Estimated by a model fitted to DFT

m-ZrO₂, complex of a substitutional Y impurity at the Zr site and antisite O on the Zr sublattice
functional: ML-predicted DFT-HSE06
remark: shallow levels aren't counted
ε(−/2−) − E_v: 3.44 eV